# Surrogate-model predictions for known or invented materials (not calculations)

We ran ML-r2SCAN+rVV10 on Na2NpScSe4 (space group P2/m) and found that its average electron effective mass is 0.59 mₑ. We ran ML-r2SCAN+rVV10 on C<sub>14</sub>H<sub>12</sub>N<sub>4</sub>O<sub>5</sub> (space group P-1, No. 2) and found that its average electron effective mass is 7.9 mₑ. We ran ML-r2SCAN on Sn<sub>2</sub>BaF<sub>10</sub> (space group C2/c, No. 15) and found that its average electron effective mass is 0.72 mₑ. We ran ML-r2SCAN on Cs<sub>2</sub>TeBrClF<sub>4</sub> (space group P-1, No. 2) and found that its average electron effective mass is 2.76 mₑ. We ran ML-r2SCAN+U+rVV10 on InNaBr<sub>4</sub> (space group P2/m, No. 10) and found that its average electron effective mass is 0.51 mₑ. When AcTlO<sub>3</sub> (space group P2<sub>1</sub>/m, No. 11) is calculated with ML-r2SCAN, the average electron effective mass is 0.47 mₑ. When Ca<sub>2</sub>Ge<sub>3</sub>O<sub>8</sub> (space group P6<sub>3</sub>mc, No. 186) is calculated with ML-r2SCAN+U, the average electron effective mass is 0.38 mₑ. We ran ML-r2SCAN on Y2ZrCN2 (space group Cm) and found that its average electron effective mass is 0.251 mₑ.